Task: estimate the ML-r2SCAN+rVV10 result for melt-quenched amorphous HfZrTiOx (Hf:Zr:Ti = 63:24:13) (remark: a learned potential made the glass).
Answer: Young's modulus 144 GPa